Approximate values: calculated results with some random noise added.

Property: metastable transition level above valence band (-1/-2); system: a hafnium–oxygen defect pair (Hf_{La}–Oᵢ) in hexagonal lanthanum oxide; approximate HSE value: 5.62 eV.
Approximate HSE06 + SOC puts the electron barrier from the first layer into the second for the Al₀.₄₃₇₅Ga₀.₅₆₂₅As₀.₅P₀.₅/GaP₀.₅₆₂₅As₀.₄₃₇₅ heterojunction, strained to GaAs₀.₄₃₇₅P₀.₅₆₂₅ (001) at 0.2 eV.
Property: transition level below conduction band (-2/-3); system: a carbon–yttrium defect pair (CO–YZr) in monoclinic HZO (No. 7, ordered alloy phase); approximate HSE value: 2.0 eV.
The approximate r²SCAN segregation energy at the deepest site for the Al(In) alloy at 700 K is about -0.5 eV.
The approximate r2SCAN with HSE06 band edges functional places the hole barrier for Ru on a Ga₂AsP (001) substrate (remark: this method failed a lab check: a barrier's change between two contacts on one III–V crystal; this method failed a lab check: a barrier's change between two nitrides or other such compounds on Si or Ge) at about 1.24 eV.
Next is Ca₃Ti₂O₇ (100) on HoN (100), where approximate r2SCAN+rVV10 puts the work of separation at about 0.87 J/m².
Our approximate r2SCAN (VASP, relaxed) estimate of the shift of the electron barrier for a substitutional indium dopant at the amorphous-Ti₀.₅₀Si₀.₅₀-on-Si contact (wide sample 1, atomic layer 1, Si site 5, neighbouring atoms: 3 Ti and 3 Si) is 0.1 eV.
System: substitutional Tl on Ge or Si sites at the Si₀.₅Ge₀.₅/Ge(001) interface (2D concentration of 1.55×10¹⁴ atoms per cm²) (remark: the alloy is an ordered stand-in); functional: approximate HSE; segregation energy (from the interior of Si0.5Ge0.5): -0.22 eV.
We report the approximate r²SCAN vacancy formation energy for Ni migration by the vacancy mechanism in Ti (P63/mmc, hcp, on Ti's site, paired with a vacancy of Ti) as about 2.23 eV.
What does approximate r2SCAN+rVV10 with HSE06 band edges give for the conduction offset (film less substrate) of CuBr (111)A covered by rhombohedral Al₂O₃ (0001)? 5.18 eV.
Turning to Sb substituting for Si in atomic layer 2 of the interface between amorphous Co₀.₅₀Si₀.₅₀ and Si (site 2, coordinated by 1 Co and 4 Si, sample 1), the approximate r2SCAN (Ansatz, on VASP's structure) segregation energy from the bulk amounts to -0.52 eV.
The migration barrier (within the (0 0 1) plane) obtained with approximate HSE for chromium diffusing interstitially in 4H-silicon carbide (No. 186, singly positive, unpaired electrons: 1) (remark: If the spin changes on the way, to 3 unpaired electrons, the barrier in r2SCAN could be as low as 3.01 eV; If the spin changes on the way, to 3 unpaired electrons, the barrier in HSE06 could be as low as 3.01 eV; If the spin changes on the way, to 5 unpaired electrons, the barrier in r2SCAN in the smaller cell could be as low as 3.12 eV) is about 3.73 eV.
